Values estimated by a neural network for known or invented materials.

crystal  symmetry  theory  absorptive part ε2 of the interband dielectric function averaged from 800 to 2500 nm
TaZn3Sn4Rh4Au2  Cmmm  ML-r2SCAN  33.6
AsTe2  C2/m  ML-r²SCAN+rVV10  24.4
YbPuCo2BiSb  R-3m  ML-r²SCAN+rVV10  25.9
IrSb2Te4  P-62m  ML-r2SCAN  23.6
Ga4Ru2PdZr  R-3m  ML-r2SCAN  33.2
Al11Ga3Cu6IrPd2  P-62m  ML-r2SCAN  51.4
Mg18SnRh7Au30  P-62m  ML-r2SCAN  50.6
SrRhSi2  Cmcm  ML-r2SCAN  24.3
TiCoNiGa  F-43m  ML-r2SCAN  14.6
Y4Ir7As6  Im-3m  ML-r2SCAN  20.3
Zr2Pd5Rh5  C2/m  ML-r2SCAN  61.1
Mg3In2Sn3  C2  ML-r2SCAN  80.7
La2NbCoRh2  I-4m2  ML-r2SCAN  39.5
LaYPt2Ga2  Pmma  ML-r2SCAN  36.5
RbZr4Se3  P4/mmm  ML-r2SCAN  16.5
HoRuB4  Pbam  ML-r2SCAN  20.4
Sm5Co3Si9Ge6Pd2  I4mm  ML-r2SCAN  36.4
FeCo7SbAs7  Cmc21  ML-r2SCAN  31.2
Sn5Ag4Zn2  P-1  ML-r2SCAN  64.3
Ca8AgSn2  C2/m  ML-r2SCAN  25.7
VMo2  Fmmm  ML-r2SCAN  38.0
Ta3Mn2Nb3Cr2Te12  Pmn2_1  ML-r²SCAN+rVV10  11.0
Sr2Mg6Co3  P-62m  ML-r2SCAN  40.8
La2Pd4Ga3Ni  P-4m2  ML-r2SCAN  41.3
Zn2Fe12Ni3Rh10  Fm-3m  ML-r2SCAN  27.2
Ca2Cu4Al3Ge  P-4m2  ML-r2SCAN  41.7
LaCo2H3  Cmce  ML-r2SCAN  23.4
Ca5AuGa2  Pbam  ML-r2SCAN  37.5
Nb16In7GaNi16  Cm  ML-r2SCAN  42.2
HfPd12Al3  P4/mmm  ML-r2SCAN  30.5
Mg3InTl  P21/m  ML-r2SCAN  74.5
ScPtAl  P-62m  ML-r2SCAN  30.5